Learned estimates of DFT results for materials that may not exist (not simulated directly).

With ML-r2SCAN meta-GGA, we obtain for Be2Zn4P3S6N3O3 in C2/m a predicted energy gap of 2.91 eV.
Calculations on the (131) face of Ba₂ZnGa₅ in No. 63 with ML-r2SCAN meta-GGA yield a work function φ of 3.13 eV.